# Predictions of a model fitted to DFT for materials that may not exist

[ML-r2SCAN+rVV10 with HSE06 band edges] P6_3/mmc Ti3Al(10-10) deposited on Pnnm FeP2(001) (remark: this method failed a lab check): electron barrier = 0.74 eV
[ML-DFT-r2SCAN] V2Rh3Zn (space group Cmmm): energy of formation = -0.44 eV per atom
[ML-r2SCAN with HSE06's shift] amorphous Y67Pb27C6 oxide (remark: a learned potential made the glass; this method failed a lab check): estimated Tauc gap = 3.25 eV
[ML-DFT-HSE06] Zn2TeSe (space group I-42d), Fe on Zn's site (remark: further charges may be stable): transition level above valence band (0/-1) = 1.98 eV
[ML-HSE06 with spin–orbit coupling] GaAs/In0.5Al0.5Sb on Zn0.5625Cd0.4375Se(001) (remark: this method failed a lab check): hole barrier from the first layer into the second = -0.71 eV
[ML-DFT-r2SCAN] amorphous SiO2/HfO2 with an oxide layer of 75% Ba and 25% Sn (remark: a learned potential made the glass; this method failed a lab check; the HfO2 is largely crystalline): threshold shift = -1.099 V
[ML-DFT-r2SCAN] K2BaHfW2O9(01-12) surface (space group P3m1): work function = 2.73 eV
[ML-DFT-r2SCAN] Ca2PaPuO8(130) surface (space group Cmmm): surface energy = 0.70 J/m²
[ML-r2SCAN+rVV10] Cs2RuO3 (space group P321) (remark: without LO-TO splitting): top optical phonon = 775 cm⁻¹
[ML-HSE06 with spin–orbit coupling] Ge0.53125Si0.46875–Ge0.21875Si0.78125 heterointerface on a (001) Si substrate (remark: this method failed a lab check): electron barrier from the first layer into the second = -0.12 eV
[ML-DFT-r2SCAN] Mg2TaN2 (space group P6_3/mmc) (remark: without LO-TO splitting): top optical phonon = 655 cm⁻¹
[ML-r2SCAN+rVV10] Ac2CoZn(110) surface (space group Fm-3m): surface energy = 0.82 J/m²
[ML-r2SCAN with HSE06 band edges] Lu(SeO3)F (space group P2_1/m), magnesium-for-lutetium substitution (Mg_Lu) (remark: further charges may be stable): transition level above valence band (0/-1) = 1.44 eV
[ML-r2SCAN with HSE06 band edges] boric oxide (space group Cmc2_1), tellurium-for-boron substitution (Te_B), at the allowed chemical potentials that minimize its formation energy (remark: further charges may be stable): formation energy with Fermi level in mid gap = 5.80 eV
[ML-r2SCAN with HSE06 band edges] β-Ga2O3(001)–Au5Sn interface (remark: this method failed a lab check): electron barrier = 1.04 eV
[ML-r2SCAN+rVV10] amorphous (HfO2)0.484(TiO2)0.463(Ta2O5)0.053 (remark: a learned potential made the glass): formation energy = -3.47 eV/atom
[ML-DFT-r2SCAN] Sc6RuSe2(10-11) surface (space group P-62m): surface energy = 1.05 J/m²
[ML-DFT-r2SCAN] tin (space group I4/mmm), dilute Ru dopant: heat of solution from its element = 1.06 eV
[ML-DFT-HSE06] AlGaAg4As2Se8 (space group P2_1/c): estimated band gap = 1.80 eV
[ML-GW (G₀W₀@r2SCAN)] CuNiF4 (space group P21/c): estimated band gap = 4.03 eV
[ML-DFT-r2SCAN] Ge(001)–NiSb2 interface: interface energy = 0.77 J/m²
[ML-r2SCAN+rVV10] Nb(110)–Mo2C(111) interface (remark: this method failed a lab check): work of separation = 4.32 J/m²
[ML-r2SCAN+rVV10] amorphous Zr50La28As22 oxide (remark: a learned potential made the glass): formation energy = -3.27 eV/atom
[ML-r2SCAN on a learned potential's paths] ordered Na0.4Li1.6O (space group I4/mmm), migration of the lithium interstitial, ion charge: 2, path: the easiest: migration barrier = 0.58 eV